amorphous aluminum silicon tantalum oxide (Al₀.₅₄Si₀.₂₄Ta₀.₂₂O₁.₈₄); an ML model of a learned potential; ρ: 3.9 g/cm³